Crystal; Space group; Method; Elastic constant (C66) [GPa]
Er7Mn14Nb2Si7Pd3; Cc; ML-r2SCAN meta-GGA; 70